Machine-learning estimates, not calculations

* TiO2 (I41/amd), Mn migration by the interstitial mechanism, anatase, charge +4: estimated HSE06 migration barrier 1.26 eV
* Mg1 O1, interstitial chlorine (Clᵢ) diffusion, +1 charge state: ML-predicted HSE06 migration barrier 1.43 eV